According to ML-r2SCAN+rVV10 shifted to the HSE06 gap, BiRb2P2S7 (Amm2) has an index of refraction at 589 nm of 2.39.

At the ML-r2SCAN shifted to the HSE06 gap level, Na4PbGe2S6 (C2) shows an index of refraction at 589 nm of 2.44.

At the ML-r2SCAN shifted to the HSE06 gap level, Pd2TiO7S2ClF (P21) shows an index of refraction at 589 nm of 2.12.

According to ML-r2SCAN+rVV10 shifted to the HSE06 gap, CaSr5S6 (C2/m) has an index of refraction at 589 nm of 2.16.

According to ML-r2SCAN shifted to the HSE06 gap, Li8Ag8TeSe7 (P31m) has an index of refraction at 589 nm of 2.68.

According to ML-r2SCAN+rVV10 shifted to the HSE06 gap, Cs2Na2OCl2 (R3m) has an index of refraction at 589 nm of 1.69.

According to ML-r2SCAN+rVV10 shifted to the HSE06 gap, ZrK2IBr5 (I4mm) has an index of refraction at 589 nm of 2.05.

According to ML-r2SCAN shifted to the HSE06 gap, K3Tl3PbO8 (R-3m) has an index of refraction at 589 nm of 2.16.

According to ML-r2SCAN+rVV10 shifted to the HSE06 gap, RbFr2SbBr6 (Fm-3m) has an index of refraction at 589 nm of 1.99.

At the ML-r2SCAN shifted to the HSE06 gap level, BeSrSbH (P3m1) shows an index of refraction at 589 nm of 3.31.

At the ML-r2SCAN+U+rVV10 shifted to the HSE06 gap level, Rb2FeCl4 (P21) shows an index of refraction at 589 nm of 1.66.

According to ML-r2SCAN+U shifted to the HSE06 gap, Hg2ZnCaO6 (Pmc21) has an index of refraction at 589 nm of 2.63.